{"compound": "Ta", "space_group": "Im-3m", "system": "dilute Fe solute", "method": "ML-r²SCAN", "solution energy referenced to the solute's elemental chemical potential [eV]": 0.4}
{"compound": "Li3As(0001) [P63/mmc] with a WN(10-10) [P-6m2] overlayer", "method": "ML-r2SCAN+rVV10", "remark": "this method failed a lab check", "ideal work of separation (W_sep) [J m⁻²]": 0.8}
{"compound": "amorphous Al58Si42 oxynitride with 51% N", "method": "ML-r2SCAN+rVV10", "remark": "a learned potential made the glass", "energy of formation ΔE_f [eV atom⁻¹]": -2.1}
{"compound": "a-Fe35K19W46", "method": "ML-r²SCAN", "remark": "a learned potential made the glass", "energy of formation ΔE_f [eV atom⁻¹]": 0.5}
{"compound": "β-Al0.5Ga1.5O3/β-Al0.75In0.5Ga0.75O3 (substrate: β-Al0.25Ga1.75O3(−201))", "method": "an ML model of a dielectric-dependent hybrid with spin–orbit coupling", "remark": "this method failed a lab check", "valence-band offset (first layer minus the second layer) [eV]": -0.3}
{"compound": "Lu4TiMoO8", "space_group": "Cmmm", "method": "ML-HSE", "predicted E_g [eV]": 1.4}
{"compound": "Ge(110)–Nb3Pt interface", "method": "ML-r²SCAN", "interfacial energy [J m⁻²]": 0.7}
{"compound": "V4SnGeZr2", "space_group": "P-6m2", "method": "ML-r²SCAN", "E_f [eV atom⁻¹]": -0.3}
{"compound": "ordered MgSe0.5S0.5", "space_group": "P-4m2", "method": "ML-r2SCANh", "optical permittivity ε_opt": 3.9}
{"compound": "Sr3BiIrO6", "space_group": "R-3c", "system": "300 K", "method": "ML-r²SCAN", "κ_lat without phonon-isotope scattering [W m⁻¹ K⁻¹]": 3.2}
{"compound": "Rb2Y2Te3Se", "space_group": "P3m1", "method": "ML-r2SCAN+rVV10", "remark": "without LO-TO splitting", "highest Γ-point phonon frequency [cm⁻¹]": 192}
{"compound": "CsKSe3", "space_group": "Cmc21", "method": "ML-r2SCAN+rVV10", "m_h* [m0]": 3.0}